Machine-learning estimates, not calculations

When Si on Y's site next to interstitial Fe in cubic Y2O3 in Ia-3 is calculated with ML-predicted HSE06 hybrid DFT (remark: shallow levels aren't counted), the E_CBM - E(-1/-3) is 0.24 eV.
When Co on C's site next to In on C's site in C in Fd-3m is calculated with ML-predicted HSE06 hybrid DFT (remark: shallow levels aren't counted), the E_CBM - E(+1/0) is 4.12 eV.
We ran ML-HSE06 hybrid DFT on F on O's site next to Sr on Zr's site in HfZrO4 in Pc (an ordered alloy) (remark: shallow levels aren't counted) and found that its E_CBM - E(+1/-1) is 4.48 eV.
We ran estimated HSE06 hybrid DFT on an Ag_In-Si_Ga pair in CuAu-type In0.5Ga0.5As (chemically ordered alloy) (remark: shallow levels aren't counted) and found that its E_CBM - E(0/-1) is 0.44 eV.
When a Nb_Hf-Zn_Hf pair in zircon-type HfSiO4 is calculated with ML-estimated HSE06 hybrid DFT (remark: shallow levels aren't counted), the E_CBM - E(0/-1) is 6.29 eV.